All values below are estimates from a machine-learned model of what the named method would give, not calculations or measurements. Some random noise has been added.

Result for titanium nitride (001) in contact with titanium monoboride (210) across an interface containing 8.9 sulfur atoms per square nanometre (remark: not checked against measurements), ML-estimated r2SCAN level, relaxed separation energy per unit area: 0.23 J m⁻².
For a system consisting of iridium(001) in contact with palladium silicide (10-11) across an interface containing 1.1e15 chlorine atoms per square centimetre (remark: this method has passed no lab check, and failed one on pairs that react), the ML-estimated r2SCAN+rVV10 work of separation (relaxed separated slabs minus the joined interface, per unit area, with the impurity on its preferred side) is 1.2 J m⁻².
Entry for a defect pair of Pt at a substitutional site and vanadium at a substitutional site in Si: ML-estimated HSE06 binding energy of the complex (isolated defects minus complex) for neutral pair from neutral constituents = 2.3 eV.
According to ML-estimated r2SCAN, the energy of segregation (dopant at the optimal interface site minus dopant in the semiconductor) for the Se_Ge substitutional defect placed at the chromium-on-germanium(001) interface (remark: an idealized interface) equals about -2.46 eV.
For the pairing energy (neutral defects, energy cost of separating the pair) of C on Si's site next to In on Si's site in diamond cubic Si (Fd-3m), ML-estimated HSE06 yields about 0.84 eV.
